# Output of a DFT surrogate for possibly hypothetical materials

Formula & Symmetry & System & Theory & Remark & Result \\
\hline
Ti3SiN2 & P63/mmc & (10-10) surface & ML-DFT-r2SCAN & - & work function 3.32 eV \\
Si14H14CoN8O2 & P21/c, monoclinic & - & ML-r²SCAN+rVV10 & - & hole effective mass 5.7 m_e \\
Li2SiH6 & Fm-3m, cubic & - & ML-DFT-HSE06 & - & predicted energy band gap 3.07 eV \\
amorphous Zn0.78Zr0.22Ox & - & - & ML-r²SCAN+rVV10 & a learned potential made the glass & density 5.52 g cm⁻³ \\
LiHoTe2 & I41/amd, tetragonal & - & ML-DFT-r2SCAN & without LO-TO splitting & top zone-centre optical mode 197 cm^-1 \\
La5PtNi2 & Pbam, orthorhombic & - & ML-DFT-r2SCAN & - & plasma frequency 2.37 eV \\
Sr2MgPt3As4 & P-4m2, tetragonal & (001) facet & ML-DFT-r2SCAN & - & r2SCAN-calculated adsorption energy E_ads for H2O -0.82 eV \\
Lu3IO5 & Cmcm, orthorhombic & - & ML-r²SCANh & - & electronic dielectric constant 4.27 \\
Sr3Ga4O9 & P-1, triclinic & Pd at an interstitial site & an ML model of the study of a defect (r²SCAN, against HSE06's band edges) & further charges may be stable & defect formation energy E_f (EF at midgap, most favorable chemical potentials) 1.98 eV \\
amorphous S0.67As0.33 & - & - & an ML model of a learned potential & - & density 2.79 g cm⁻³ \\
TaAs2Br2 bilayer (space group No. 12) & - & - & ML-r²SCAN+rVV10 & this method failed a lab check & ideal work of separation 0.247 J m-2 \\
Ca12TiSi3O20 & C2/m & at 300 K & ML-DFT-r2SCAN & - & isotopically pure lattice thermal conductivity 2.07 W/mK \\
LaBi3Cr4O12 & P4332, cubic & - & ML-r²SCAN+U & - & K0 164 GPa \\
Pd & Cmce, orthorhombic & dilute Mo dopant & ML-r²SCAN+rVV10 & - & solution energy relative to the elemental solute -0.78 eV \\
amorphous Ge0.41Sb0.32S0.27 & - & - & ML-r²SCAN with HSE06's shift & a learned potential made the glass; this method failed a lab check & predicted E_Tauc 0.33 eV \\
InAs(111)A on top of HgCdO2(11-1) & - & - & ML-r²SCAN+rVV10 & this method failed a lab check & work of separation W_sep 0.94 J m-2 \\